Estimates, from a fitted model

Columns: ML-estimated band gap [electronvolts]; ML-estimated volume modulus [GPa]; ML-estimated T_m [K]; ML-estimated volume per atom [Å^3]
Pt0.25Ti0.75O2 | 2.11 207 1800 10.6
FeRbTe2 | 0.58 19.1 1000 34
Na0.95Li0.05Ag5Se3 (P42/mnm) | 0.82 47.2 1100 22
EuK3N2O8 | 2.97 33.9 880 15.3
BiCs3CeBr9 | 2.52 14.7 910 39
CsPbI2.75Br0.25 | 1.82 12.5 780 45
Cu2CrLiBr2O3 | 2.03 34.0 1200 16.1
InSb0.37As0.63 | 0.13 55 960 30